None of the values below was calculated or measured; each is a machine-learned estimate of what the named method would yield. Some random noise has been added.

We report the ML-predicted HSE06 neutral-state binding energy for the Ag-on-La substitution paired with the Zr interstitial at nearest-neighbour distance in rhombohedral LaAlO3 as about 9.0 eV.
With the ML-predicted HSE06 functional, the defect-defect binding energy for the H_S substitutional defect immediately neighbouring substitutional B on the Mo site in monolayer MoS2 (remark: all defects neutral) works out to about 1.1 eV.
ML-predicted HSE06 puts the neutral-state binding energy for interstitial C next to Pd on the Cu sublattice in cuprite Cu2O at 2.21 eV.
ML-predicted HSE06 puts the binding energy (cost of moving the two defects far apart, all species neutral) for interstitial Au and Co at an interstitial site in adjacent positions in the BN (F-43m) lattice at about 4.3 eV.
The short answer is that the ML-predicted HSE06 pairing energy (isolated neutral defects minus neutral pair, positive if bound) for the Se_O substitutional defect and a single Al interstitial on neighbouring sites in HfZrO4 (Pc) is 0.1 eV.
In this work, the defect-defect binding energy for a single P atom replacing O immediately neighbouring an interstitial Ni atom in orthorhombic Si2N2O (remark: all defects neutral) at the ML-predicted HSE06 level is 4.8 eV.
